Machine-learning estimates, not calculations

In2O3 (Ia-3), Li migration by the vacancy mechanism, bixbyite, on In's site, paired with a vacancy of In, charge -5 | surrogate r²SCAN | migration barrier 1.6 eV
hcp titanium (No. 194), vacancy-mediated potassium diffusion on the titanium sublattice | ML-estimated r²SCAN | migration barrier 1.22 eV
corundum Al2O3, diffusion of the Ni_Al-V_Al complex, neutral | surrogate r²SCAN | migration barrier 2.88 eV
diamond-cubic Si, nickel hopping between interstitial positions, +1 charge state | ML-r²SCAN | migration barrier 0.14 eV
4H-SiC, indium hopping between interstitial positions, +1 charge state | estimated r²SCAN | migration barrier 2.03 eV
GeO2 (P42/mnm), vanadium migration by the interstitial mechanism, rutile, charge +3 | ML-r²SCAN | migration barrier 1.17 eV
tetragonal SnO, titanium hopping between interstitial positions, +4 charge state | ML-HSE | migration barrier 1.06 eV
ordered zinc-blende SiGe, silver hopping between interstitial positions, neutral | ML-estimated r²SCAN | migration barrier 0.5 eV
wurtzite ZnO, diffusion of the In_Zn-V_Zn complex, -1 charge state | ML-r²SCAN | migration barrier 1.21 eV
zinc-blende ZnSe, platinum hopping between interstitial positions, neutral | ML-HSE | migration barrier 0.62 eV
wurtzite GaN, nickel hopping between interstitial positions, +3 charge state | ML-r²SCAN | migration barrier 1.46 eV
bixbyite Y2O3, manganese hopping between interstitial positions, +1 charge state | estimated HSE | migration barrier 0.84 eV